Estimated by a model fitted to DFT

Within surrogate DFT-HSE06, a complex of substitutional O and interstitial Li in diamond-cubic germanium (Fd-3m, no. 227) (remark: shallow levels aren't counted) is found to have a charge-state transition level (+1/0) referenced to the VBM of 0.41 eV.
Within ML-estimated DFT-HSE06, a complex of a Mg dopant on a B site and interstitial vanadium in c-boron arsenide is found to have an E_b for Mg_B^{-1} + vanadium_i^{+1} ⇌ (Mg_B-vanadium_i)^{0} (positive = bound) of 0.93 eV.
Within ML-predicted DFT-HSE06, a complex of an As-on-Ga antisite defect and a Sc dopant on a Ga site in ZB gallium arsenide is found to have an E_b for As_Ga^{+2} + Sc_Ga^{0} ⇌ (As_Ga-Sc_Ga)^{+2} (positive = bound) of 0.04 eV.
Within ML-estimated DFT-HSE06, a complex of a Ge dopant on a Si site and a Lu dopant on a Si site in beta-silicon nitride is found to have an E_b for n-type limit, E_F = E_c (positive = bound) of -0.59 eV.
Within ML-estimated DFT-HSE06, a complex of a Sr dopant on a Ga site and interstitial vanadium in wurtzite gallium nitride (P6_3mc, no. 186) (remark: shallow levels aren't counted) is found to have a charge-state transition level (+1/0) referenced to the VBM of 2.61 eV.
Within estimated DFT-HSE06, a complex of a Si dopant on a Ti site and a Si dopant on a Ti site in anatase titanium dioxide is found to have an E_b for Si_Ti^{+1} + Si_Ti^{+1} ⇌ (Si_Ti-Si_Ti)^{+2} (positive = bound) of 0.47 eV.
A complex of a B dopant on a C site and interstitial N in 4H-silicon carbide was studied in ML-estimated DFT-HSE06, where its E_b for p-type limit, E_F = E_v (positive = bound) equals 3.52 eV.
A complex of a Lu dopant on an Al site and a vacancy on the Al sublattice in zinc-blende aluminum arsenide (F-43m, no. 216) was studied in ML-DFT-HSE06, where its E_b for Lu_Al^{0} + V_Al^{-1} ⇌ (Lu_Al-V_Al)^{-1} (positive = bound) equals 0.41 eV.
A complex of a vacancy on the Hf sublattice and a vacancy on the Zr sublattice in ordered Hf0.5Zr0.5O2 (Pc, no. 7) (an ordered alloy) was studied in ML-estimated DFT-HSE06 (remark: shallow levels aren't counted), where its charge-state transition level (-4/-6) referenced to the VBM equals 2.47 eV.
Within estimated DFT-HSE06, a complex of a N dopant on an O site and a vacancy on the Zr sublattice in m-zirconia is found to have an E_b for N_O^{-1} + V_Zr^{-2} ⇌ (N_O-V_Zr)^{-3} (positive = bound) of 1.44 eV.
A complex of a Mn dopant on a Hf site and a N dopant on an O site in monoclinic hafnium oxide was studied in estimated DFT-HSE06 (remark: shallow levels aren't counted), where its charge-state transition level (+4/+3) referenced to the VBM equals 0.92 eV.
A complex of substitutional F and substitutional Sn in c-silicon was studied in ML-estimated DFT-HSE06, where its E_b for F_Si^{-1} + Sn_Si^{0} ⇌ (F_Si-Sn_Si)^{-1} (positive = bound) equals 0.9 eV.
A complex of a Ge dopant on a Ca site and a Hf dopant on a Ca site in fluorite calcium fluoride was studied in ML-DFT-HSE06, where its E_b for Ge_Ca^{+2} + Hf_Ca^{+2} ⇌ (Ge_Ca-Hf_Ca)^{+4} (positive = bound) equals -0.91 eV.
Within ML-DFT-HSE06, a complex of a Ge dopant on a Zn site and interstitial H in B4 zinc oxide is found to have an E_b for Ge_Zn^{+2} + H_i^{+1} ⇌ (Ge_Zn-H_i)^{+3} (positive = bound) of -0.97 eV.
Within ML-estimated DFT-r2SCAN, interstitial La diffusion in rhombohedral yttrium oxyfluoride (+3 charge state) is found to have a migration barrier of 2.33 eV.
Within estimated DFT-HSE06, a complex of an I dopant on a Te site and interstitial H in sphalerite-type cadmium telluride (remark: shallow levels aren't counted) is found to have a charge-state transition level (+2/0) under the CBM of 0.62 eV.
Within ML-predicted DFT-HSE06, a complex of a Se dopant on an O site and a Se dopant on an O site in β-gallium oxide is found to have an E_b for Se_O^{+2} + Se_O^{+2} ⇌ (Se_O-Se_O)^{+4} (positive = bound) of -0.33 eV.
A complex of a Be dopant on a Ge site and a Si dopant on a Ge site in hexagonal germanium dioxide was studied in ML-DFT-HSE06 (remark: shallow levels aren't counted), where its charge-state transition level (-1/-2) referenced to the VBM equals 2.91 eV.
A complex of a K dopant on a Si site and a Se dopant on a N site in disilicon dinitride oxide (Cmc2_1, no. 36) was studied in ML-DFT-HSE06 (remark: shallow levels aren't counted), where its charge-state transition level (-1/-2) referenced to the VBM equals 2.78 eV.
Within ML-predicted DFT-HSE06, migration of the Ta_Al–V_Al pair in wurtzite aluminum nitride (-1 charge state) is found to have a migration barrier of 2.95 eV.
Within ML-predicted DFT-HSE06, a complex of a Mo dopant on an Al site and a Sb dopant on an Al site in α-alumina (R-3c, no. 167) is found to have an E_b for Mo_Al^{+1} + Sb_Al^{+2} ⇌ (Mo_Al-Sb_Al)^{+3} (positive = bound) of -0.65 eV.
Within ML-predicted DFT-r2SCAN, interstitial Ru diffusion in cuprite cuprous oxide (+1 charge state) is found to have a migration barrier of 0.83 eV.
A complex of a C dopant on a Si site and the Si self-interstitial in zinc-blende Si0.5Ge0.5 (an ordered alloy) was studied in estimated DFT-HSE06, where its E_b for neutral pair from neutral constituents (positive = bound) equals 1.26 eV.
Within estimated DFT-HSE06, a complex of an I dopant on a P site and a Si dopant on an In site in zinc-blende indium phosphide is found to have an E_b for I_P^{+2} + Si_In^{+1} ⇌ (I_P-Si_In)^{+3} (positive = bound) of -0.73 eV.
Within surrogate DFT-HSE06, a complex of a Ca dopant on an In site and a N dopant on an O site in bixbyite indium oxide (Ia-3, no. 206) is found to have an E_b for Ca_In^{-1} + N_O^{+2} ⇌ (Ca_In-N_O)^{+1} (positive = bound) of 1.37 eV.
A complex of an Al dopant on an Y site and a Ti dopant on an Y site in bixbyite yttrium oxide was studied in ML-DFT-HSE06, where its E_b for Al_Y^{0} + Ti_Y^{-1} ⇌ (Al_Y-Ti_Y)^{-1} (positive = bound) equals 0.32 eV.
Within ML-estimated DFT-HSE06, K on Zn's site next to interstitial H in InGaZnO4 (P2/m) (an ordered alloy) is found to have an E_b for neutral pair from neutral constituents (positive = bound) of 3.09 eV.
Within ML-predicted DFT-HSE06, a complex of a N-on-B antisite defect and a S dopant on a N site in h-boron nitride (P6_3/mmc, no. 194) is found to have an E_b for neutral pair from neutral constituents (positive = bound) of 3.18 eV.
A complex of a Hf dopant on a Ga site and a Se dopant on a P site in zinc-blende gallium phosphide (F-43m, no. 216) was studied in ML-estimated DFT-HSE06, where its E_b for Hf_Ga^{+1} + Se_P^{+1} + 2 e⁻ ⇌ (Hf_Ga-Se_P)^{0} (positive = bound) equals 0.02 eV.
Within surrogate DFT-HSE06, a complex of a La dopant on a Mg site and a Sc dopant on a Mg site in magnesium oxide (Fm-3m, no. 225) (remark: shallow levels aren't counted) is found to have a charge-state transition level (+1/0) referenced to the VBM of 6.09 eV.
Ni on La's site next to a vacancy of Al in rhombohedral LaAlO3 (R-3c) was studied in ML-estimated DFT-HSE06 (remark: shallow levels aren't counted), where its charge-state transition level (+1/0) referenced to the VBM equals 0.78 eV.
A complex of a Mn dopant on a Sn site and a Ti dopant on a Sn site in rutile tin dioxide (P4_2/mnm, no. 136) was studied in ML-estimated DFT-HSE06 (remark: shallow levels aren't counted), where its charge-state transition level (+3/+2) referenced to the VBM equals 0.03 eV.